Estimates for ideal, clean interfaces

## Zr₂Ni(110) grown on α-W(110)
estimated r2SCAN+rVV10 results
work of separation: 4.6 J/m²

## Te(101̄0) grown on RbNdO₂(0001)
estimated r2SCAN+rVV10 results
work of separation: 0.5 J/m²

## Cr(110) in contact with C(0001) (graphite structure)
estimated r2SCAN+rVV10 results
remark: this method failed its lab check
work of separation: 1.1 J/m²

## I41md TaP(001) on Pm-3m KMgH3(110)
estimated r2SCAN+rVV10 results
remark: this method failed a lab check: work of separation
work of separation: 2.5 J/m²

## hexagonal BN(0001) grown on RbHoO₂(0001)
estimated r2SCAN+rVV10 results
work of separation: 0.2 J/m²

## YGe(010) grown on CeO₂(111)
estimated r2SCAN+rVV10 results
remark: this method failed a lab check: work of separation
work of separation: 2.1 J/m²

## Pm-3m TiIr3(110) on I4/mmm KrF2(101)
estimated r2SCAN+rVV10 results
remark: this method failed a lab check: work of separation
work of separation: 4.6 J/m²

## Bi(0001) in contact with Ni₂Si(101) (Co2Si type)
estimated r2SCAN+rVV10 results
remark: this method has passed no lab check, and failed one on pairs that react
work of separation: 1.5 J/m²

## TiRu(110) grown on Ti₅Se₄(100)
estimated r2SCAN+rVV10 results
work of separation: 1.9 J/m²

## Sc(0001) in contact with MoO₂(1̄01) (tugarinovite type)
estimated r2SCAN+rVV10 results
remark: this method has passed no lab check, and failed one on pairs that react
work of separation: 4 J/m²

## Nb₃Pt(111) grown on hexagonal ZnS(0001)A
estimated r2SCAN+rVV10 results
remark: this method failed a lab check: work of separation
work of separation: 2.7 J/m²

## Pm-3m YPt3(111) on R-3m PdCoO2(01-15)
estimated r2SCAN+rVV10 results
work of separation: 2.6 J/m²

## TiB(001) grown on LuNbO₄(110)
estimated r2SCAN+rVV10 results
remark: this method failed a lab check: work of separation
work of separation: 2.6 J/m²

## Pnma MoGe2(001) on R-3m B6As(01-12)
estimated r2SCAN+rVV10 results
remark: this method failed a lab check: work of separation
work of separation: 2.5 J/m²

## Sr(001) on TiSi(001) (FeB structure)
estimated r2SCAN+rVV10 results
remark: this method has passed no lab check, and failed one on pairs that react
work of separation: 1.4 J/m²

## Pd₇Se₂(001) grown on SrO(100)
estimated r2SCAN+rVV10 results
remark: this method failed a lab check: work of separation
work of separation: 0.9 J/m²

## Zn₃Mo₂O₉(001) grown on RbTbSe₂(101̄4)
estimated r2SCAN+rVV10 results
work of separation: 0.6 J/m²

## Sb₂TeSe₂(0001) grown on SbI₃(011̄2)
estimated r2SCAN+rVV10 results
work of separation: 0.2 J/m²

## ScAuSn(110) grown on hexagonal BN(0001)
estimated r2SCAN+rVV10 results
work of separation: 0.4 J/m²

## CuAl(112̄) grown on SrZn₂As₂(101̄1)
estimated r2SCAN+rVV10 results
remark: this method failed a lab check: work of separation
work of separation: 1.3 J/m²

## I4/mmm Mn3Ga(001) on Imma Zn2SnO4(001) [spinel (100)]
estimated r2SCAN+rVV10 results
remark: this method failed a lab check: work of separation
work of separation: 2.2 J/m²

## Pm-3n V3Sb(110) on P-4m2 AlInP2(100) [zincblende (110)]
estimated r2SCAN+rVV10 results
remark: this method failed a lab check: work of separation
work of separation: 3.7 J/m²

## K(110) in contact with Ta₂O₅(110) (B-type pentoxide type)
estimated r2SCAN+rVV10 results
remark: this method failed a lab check: a work of adhesion's change between two substrates
work of separation: 1.2 J/m²

## TiSe(101̄0) grown on ScAlCO(011̄2)
estimated r2SCAN+rVV10 results
remark: this method failed a lab check: work of separation
work of separation: 0.5 J/m²